ML-r²SCAN gives a (201̄)-oriented surface of RuIr₂ [Cm] a NH₃ adsorption energy (r2SCAN) of -1.23 eV.

an ML model of the study of adsorption in HSE06 (starting from r²SCAN's structures) gives a (110)-oriented surface of Ir [Fm3̄m] a ΔE_H* (HSE06) of -0.70 eV.

ML-RPBE predicts that a (111)-oriented surface of TaSi₆Be [Fm3̄m] has an energy of hydrogen adsorption with the revised Perdew–Burke–Ernzerhof (RPBE) functional of -0.27 eV.

ML-r²SCAN predicts that a (001)-oriented surface of Zn₂GaAgSb₄S₁₀ [P1̄] has an OH adsorption energy (r2SCAN) of 0.95 eV.